A fitted model's guesses for known or invented materials:

InP–AlSb heterointerface on a (001) InP substrate
functional: ML-HSE06 + SOC
remark: this method failed a lab check
electron barrier from the first layer into the second: 0.58 eV